Estimates, from a fitted model

ML-estimated mean atomic volume [Å³]
Ti$_{3}$B$_{2}$Au$_{5}$ | 14.53
Li$_{2}$MnBiO$_{5}$ (space group P2$_{1}$/c, no. 14) | 11.00
MgAgAs3O9 | 12.90
KFeC$_{2}$O$_{2}$Cl$_{5}$ | 22.4
Mg$_{3}$Al$_{18}$N$_{2}$ | 16.58
CaLuPd | 25.4
NaCSO$_{3}$F$_{3}$ | 14.66
Ta$_{0.94}$Hf$_{0.06}$ | 18.39
Al$_{0.92}$Te$_{0.08}$ | 18.54
La$_{2}$Al$_{3}$Si$_{3}$ | 21.7
CdHg$_{4}$C$_{6}$N$_{6}$Cl$_{4}$O$_{6}$ | 18.20
Ba$_{4}$Fe$_{2}$Se$_{4}$I$_{5}$ | 34.1
H$_{36}$I$_{4}$N$_{2}$O$_{14}$Pb | 11.48
Na3Zn2SbO6 | 11.17
PdO$_{2}$Fe | 11.30
Ba$_{2}$ZnBi$_{4}$S$_{9}$ | 26.2
SrSm$_{2}$MgO$_{5}$ | 13.81
Sn$_{9}$Rh$_{2}$ | 22.9
Ca2ClN (space group R-3m) | 19.11
RbY$_{2}$CuS$_{4}$ | 23.2
TbB$_{2}$ClO$_{4}$ | 12.76
BaC$_{2}$(SP)$_{2}$ | 23.0
YbGa$_{12}$NiMo$_{3}$Pt | 16.46
SrCl2O6 | 15.37
PH$_{20}$C$_{20}$Se$_{12}$O$_{4}$F$_{6}$ | 13.11
CuC$_{8}$O$_{6}$F$_{4}$ | 13.20
NdHMoO₅ | 12.87
CdInSbSe | 31.1
Cs$_{2}$Fe$_{7}$H$_{5}$O$_{14}$ (space group P2$_{1}$/c, no. 14) | 12.79
CoGaN$_{2}$ (space group Amm2, no. 38) | 10.90
BeCuF$_{4}$ | 11.31
Cs$_{3}$Ti$_{3}$CrF$_{10}$ | 16.95